Learned estimates of DFT results for possibly hypothetical materials (not calculations)

- La6Sc2Sb3Pd9Pt2 [I4/mmm, No. 139]: ML-DFT-r2SCAN ΔHf -1.07 eV per atom
- Ge7Si25 [P1, No. 1], (1-10) facet: ML-DFT-r2SCAN E_surf 1.51 J m⁻²
- In2GaGd [Cmc21, No. 36], (061) facet: ML-DFT-r2SCAN work function φ 3.94 eV
- GaSb (110) [F-43m]/ZnGa2O4 (110) [Fd-3m], fit 2: ML-r2SCAN+rVV10 with HSE06 band edges valence-band offset (GaSb minus ZnGa2O4) 3.60 eV
- Cu2HgGeS4 (001) [I-42m]/GeO2 (100) [P42/mnm]: ML-r2SCAN+rVV10 with HSE06 band edges valence-band offset (Cu2HgGeS4 minus GeO2) 3.57 eV
- MgEr2Te4 [Fd-3m, No. 227]: ML-r2SCAN+rVV10 (remark: 4f levels left out) predicted E_gap 1.00 eV
- ScZr6CaN8 [R-3m, No. 166]: ML-DFT-r2SCAN ΔHf -1.96 eV per atom
- CoAl (110)/Y2Si2O7 (111) (thortveitite structure) interface: ML-r2SCAN+rVV10 (remark: this method failed a lab check) work of separation W_sep 1.00 J m⁻²
- SrAlSiO4F [C2/c], O vacancy, in the growth that favours it most: ML-r2SCAN with HSE06 band edges (remark: further charges may be stable) formation energy ΔEf with the Fermi level at the center of the bandgap 1.47 eV
- CuFeICl3 [P1]: ML-r2SCAN+U (remark: without LO-TO splitting) highest optical phonon frequency at Γ 334 1/cm
- LuCaNaH6 [P-6, No. 174]: ML-DFT-r2SCAN hole mass 1.81 mₑ
- amorphous Sb36In19Ge10Te35: ML-r2SCAN+rVV10 (remark: a learned potential made the glass) modulus of elasticity 30.2 GPa
- KSbO3/Ca0.5Pb0.5SnO3 on BaZr0.5Sn0.5O3(001): an ML model of a dielectric-dependent hybrid+SOC (remark: this method failed a lab check) conduction-band offset (Ca0.5Pb0.5SnO3 minus KSbO3) 2.41 eV
- VNiMg14O16 [P4/mmm, No. 123]: ML-DFT-HSE06 predicted E_gap 2.87 eV
- Ru2Ir2In [P-3m1]: ML-DFT-r2SCAN elastic shear modulus 114 GPa
- Mg3Ga3N5 [P-1]: ML-r2SCANh ε∞ 4.92